ML estimates for real and hypothetical materials:

With ML-r2SCAN+rVV10, we obtain for Fm-3m BaO(100) on P-3m1 BaMg2P2(10-11) (remark: this method failed a lab check) a work of separation of 0.90 J/m².
With ML-r2SCAN+rVV10, we obtain for Fd-3m ZrMo2(111) on P63/mmc MoSe2(0001) (remark: this method failed a lab check) a work of separation of 1.75 J/m².
With ML-r2SCAN+rVV10, we obtain for a Ta$_2$C(0001)/AlInP$_2$(112) [zincblende (110)] junction (remark: this method failed a lab check) a work of separation of 3.19 J/m².
With ML-r2SCAN+rVV10, we obtain for Pnnm InS(010) on P63mc ZnS(10-10) (remark: this method failed a lab check) a work of separation of 0.72 J/m².
Calculations on F-43m BeS(110) on R-3m RbErS2(10-14) with ML-r2SCAN+rVV10 (remark: this method failed a lab check) yield a work of separation of 0.44 J/m².
Calculations on a GaAs(100)/Sr$_3$SiO(010) junction with ML-r2SCAN+rVV10 (remark: this method failed a lab check) yield a work of separation of 1.45 J/m².
Calculations on a ThRh$_3$(100)/cubic CdSe(110) junction with ML-r2SCAN+rVV10 (remark: this method failed a lab check) yield a work of separation of 2.23 J/m².
Calculations on R-3m LaCuO2(01-12) on Fm-3m ZrO2(110) with ML-r2SCAN+rVV10 (remark: this method failed a lab check) yield a work of separation of 1.45 J/m².
With ML-r2SCAN+rVV10, we obtain for a Si(110)/NaBr(100) junction (remark: this method failed a lab check) a work of separation of 0.25 J/m².
Calculations on a Zn$_2$PN$_3$(100)/Ag$_2$SO$_4$(011) junction with ML-r2SCAN+rVV10 (remark: this method failed a lab check) yield a work of separation of 1.13 J/m².
Calculations on Fm-3m MgO(100) on C2221 Y3TaO7(010), fit 2 with ML-r2SCAN+rVV10 (remark: this method failed a lab check) yield a work of separation of 0.84 J/m².
Calculations on a La$_2$O$_2$S(0001)/CrSBr(001) junction with ML-r2SCAN+rVV10 (remark: this method failed a lab check) yield a work of separation of 0.26 J/m².
With ML-r2SCAN+rVV10, we obtain for a TiIr$_3$(100)/ZrW$_2$(110) junction, lattice match 3 (remark: this method failed a lab check) a work of separation of 6.19 J/m².
With ML-r2SCAN+rVV10, we obtain for a LiF(100)/CuBr(110) junction (remark: this method failed a lab check) a work of separation of 0.14 J/m².
Calculations on a Mg(10-10)/TiSi$_2$(111) [Fddd] junction with ML-r2SCAN+rVV10 (remark: this method failed a lab check) yield a work of separation of 1.72 J/m².
With ML-r2SCAN+rVV10, we obtain for a Sc$_2$S$_3$(111)/LiF(100) junction (remark: this method failed a lab check) a work of separation of 0.36 J/m².